Surrogate-model predictions

We ran ML-predicted HSE06 on a Na–C defect pair (Na_i–C_i) in beta-trisilicon tetranitride and found that its binding energy (isolated defects minus complex) for (C_i-Na_i) (q = +2) formed from C_i (q = +1) + Na_i (q = +1) is -0.3 eV.
When a Cu–Cd defect pair (Cu_Hf–Cd_Hf) in monoclinic hafnium(IV) oxide is calculated with estimated HSE06, the binding energy (isolated defects minus complex) for Fermi energy at mid-gap is -0.37 eV.
We ran ML-estimated HSE06 on a Fe–Cr defect pair (Fe_i–Cr_i) in diamond cubic elemental silicon [Fd-3m] and found that its binding energy (isolated defects minus complex) for (Cr_i-Fe_i) (q = 0) formed from Cr_i (q = 0) + Fe_i (q = 0) is 0.56 eV.
When a vacancy of In next to interstitial O in InGaZnO4 [P2/m] (an ordered alloy) is calculated with estimated HSE06, the binding energy (isolated defects minus complex) for Fermi energy at mid-gap is 1.87 eV.
When a Cr–B defect pair (Cr_i–B_C) in 4H-carborundum is calculated with surrogate HSE06, the binding energy (isolated defects minus complex) for (B_C-Cr_i) (q = +2) formed from B_C (q = 0) + Cr_i (q = +2) is 1.62 eV.
We ran estimated HSE06 on a Sn–Mo defect pair (Sn_Ga–Mo_Ga) in beta-gallium sesquioxide and found that its binding energy (isolated defects minus complex) for Fermi energy at mid-gap is -0.37 eV.
When a Hf–Cl defect pair (Hf_Al–Cl_N) in wurtzite aluminium nitride is calculated with surrogate HSE06, the binding energy (isolated defects minus complex) for Fermi energy at the valence band edge is -1.23 eV.